amorphous Ge₀.₅₄Se₀.₂₈Te₀.₁₈; ML-r²SCAN+rVV10 (remark: a learned potential made the glass); formation energy: 0.0 eV/atom
amorphous Co78B6Zr12W4; ML-r2SCAN meta-GGA (remark: a learned potential made the glass); formation energy: 0.0 eV/atom
amorphous Al₀.₉₇Si₀.₀₃O₁.₅₂; ML-r²SCAN+rVV10 (remark: a learned potential made the glass); formation energy: -3.2 eV/atom
amorphous Ba65Mg35 oxide; ML-r²SCAN+rVV10 (remark: a learned potential made the glass); formation energy: -2.8 eV/atom